* SrInBi3Mo9 (P1): ML-r²SCAN root-mean-square Fermi velocity 3.28 ×10⁵ m/s
* Sc3Zn8Al3 (C2/m): ML-r²SCAN root-mean-square Fermi velocity 4.83 ×10⁵ m/s
* Mn2Se3 (P21/m): ML-r²SCAN root-mean-square Fermi velocity 3.20 ×10⁵ m/s
* TiIn3 (P4/mmm): ML-r²SCAN root-mean-square Fermi velocity 5.08 ×10⁵ m/s
* Ce5Ir4 (Pnma): ML-r²SCAN root-mean-square Fermi velocity 1.11 ×10⁵ m/s
* Hf4TiPt (P4/mmm): ML-r²SCAN root-mean-square Fermi velocity 2.91 ×10⁵ m/s
* Ca2TaIr3Sb4 (P-4m2): ML-r²SCAN root-mean-square Fermi velocity 4.15 ×10⁵ m/s
* ZnRuPdSn (F-43m): ML-r²SCAN root-mean-square Fermi velocity 5.80 ×10⁵ m/s